AgCrS2 (space group P2/m) was studied in ML-r²SCAN and PBEsol+U, where its ionic permittivity equals 4.7. Mo₄Nb₃Ti (space group P4/m) was studied in ML-DFT (r2SCAN), where its hydrostatic bulk modulus equals 213 GPa.